Estimates, from a fitted model

# ML-estimated E_g [eV]; ML-estimated melting point [K]
Cd3K2O12Se4 is 4.72 950
Cs2V0.92Ta0.08AgS4 is 1.80 1100
Na2In2SnSe6 is 2.20 890
GaSb0.4As0.6 is 0.80 1100
Cu6H15Al6Se5N is 2.91 730
Ti0.95Ta0.05O2 is 3.31 2000
Cs0.4Mg1.6Se is 1.80 1300
ZnCd3(SCl2)2 is 3.27 940
Si0.52Ge0.48 is 1.03 1400
Ba2SmInTe4.8S0.2 is 1.40 1400
MnS3 is 1.84 1000
Gd0.98Eu0.01Tb0.01Al0.85Cr0.15O3 is 5.12 2300
La0.75Ca0.01Sc0.25CuO2 is 3.38 1900
Rb6Ni3Cr2C12O18 is 2.74 990
Sr4Fe0.8Mn0.2MoO8 is 1.17 1700
Zn2TeMo0.95W0.05O7 is 4.08 1100
FeC2N2O2 is 3.38 810
SnS0.01O1.99 (space group Pbcn, no. 60) is 3.71 2100
Mo0.9S0.28Se1.72W0.1 is 1.63 1400
NaRb3Ge3Se8 is 2.24 810
NaSr1.08Sn0.92O4 is 3.83 1600
Ni2.1Co0.9Te2MoO10 is 2.71 1200
Ca2MgMoO6 is 2.75 2100
AgGeAl3O7 is 4.56 1700